Estimated by a model fitted to DFT

estimated r²SCAN+rVV10 run on Ba3Nb2O8(01-15)/Sr3Sn2O7(100) finished: ideal work of separation = 0.72 J/m2
estimated r²SCAN+rVV10 run on BaNbO3(100)/ScNi2(111) finished: ideal work of separation = 2.61 J/m2
estimated r²SCAN+rVV10 run on PtGe2(101)/VIr3(110) finished: ideal work of separation = 3.53 J/m2
estimated r²SCAN+rVV10 run on P63/mmc Zr2InN(0001) on P63/mmc Re(10-11) finished: ideal work of separation = 5.19 J/m2
estimated r²SCAN+rVV10 run on Fdd2 Y3Ge5(001) on Pm-3m NbO(100) finished: ideal work of separation = 3.81 J/m2
estimated r²SCAN+rVV10 run on PtIn2(111)/WB(001) finished: ideal work of separation = 2.03 J/m2
estimated r²SCAN+rVV10 run on Ta(100)/SiSe2(010) (remark: this method failed a lab check: work of separation) finished: ideal work of separation = 2.46 J/m2
estimated r²SCAN+rVV10 run on Ta-terminated TaN(0001) (tungsten carbide structure)–RuAl(110) interface (remark: this method has passed no lab check, and failed one on pairs that react) finished: ideal work of separation = 5.59 J/m2
estimated r²SCAN+rVV10 run on Li2AgSb(110)/BeO(11-20) finished: ideal work of separation = 0.56 J/m2
estimated r²SCAN+rVV10 run on TaP(001)/Si2CN4(100) (remark: this method failed a lab check: work of separation) finished: ideal work of separation = 3.07 J/m2
estimated r²SCAN+rVV10 run on LuRh2(110)/PdHg(110) finished: ideal work of separation = 2.71 J/m2
estimated r²SCAN+rVV10 run on YH2(111)/Nb3Sn(111) finished: ideal work of separation = 2.2 J/m2
estimated r²SCAN+rVV10 run on YGe3(010)/hexagonal CdS(10-10) (remark: this method failed a lab check: work of separation) finished: ideal work of separation = 1.29 J/m2
estimated r²SCAN+rVV10 run on YbHg(110)/Rb2TeCl6(110) (remark: this method failed a lab check: work of separation) finished: ideal work of separation = 1.75 J/m2
estimated r²SCAN+rVV10 run on Ru2Si(100)/Ti5Al2C3(0001) finished: ideal work of separation = 5.15 J/m2
estimated r²SCAN+rVV10 run on Fe(110)/Ta2Ni(110) finished: ideal work of separation = 5.11 J/m2